Learned estimates of DFT results:

Within ML-r2SCAN meta-GGA, the (11-3) surface of La6Ag2CN (space group P21/c) is found to have an electron work function of 2.6 eV.
FeSO4·2H2O (110) (space group Pccn) was studied in ML-r2SCAN+U, where its VBM depth below vacuum equals 5.4 eV.
Zr2YN3 (10-12) (space group P-3m1) was studied in ML-r2SCAN meta-GGA, where its electron work function equals 1.8 eV.
Within ML-r2SCAN meta-GGA, one aluminum and one scandium atom with their lattice sites swapped in Al5Sc (space group P6/mmm) (charge: 0) is found to have a defect formation energy E_form of a closely spaced antisite pair of 1.8 eV.
Within ML-HSE06 hybrid DFT, FeNa3Te2O9 (001) (space group C2/m) (from the bulk band edges) is found to have a VBM depth below vacuum of 6.2 eV.
the iridium oxide (110)/zirconium trisulfide monolayer contact was studied in ML-r2SCAN+rVV10 with HSE06 band edges (remark: this method failed a lab check), where its Schottky barrier Φn equals 0.8 eV.
Within ML-r2SCAN meta-GGA, one nickel and one yttrium atom with their lattice sites swapped in NiYP (space group Pnma) (charge: 0) is found to have a defect formation energy E_form of a closely spaced antisite pair of 4.8 eV.
Within ML-r2SCAN meta-GGA, Ga2Al2CaBaO8 (space group P-31m) is found to have an elastic shear modulus of 53 GPa.
sodalite-type Al6Sr4O12Te was studied in ML-r2SCAN+rVV10, averaged at 300 K, where its mean hole effective mass mh* equals 12 m₀.
TbRh3C (space group Pm-3m) was studied in ML-r2SCAN meta-GGA, where its plasma energy equals 2.0 eV.
Within ML-r2SCAN+U, Ni3YMn4O12 (space group Pm) is found to have a K0 of 211 GPa.
the cadmium(0001)/strontium molybdate (001) (scheelite type) interface was studied in ML-r2SCAN+rVV10 with HSE06 band edges, where its Schottky barrier Φn equals 0.8 eV.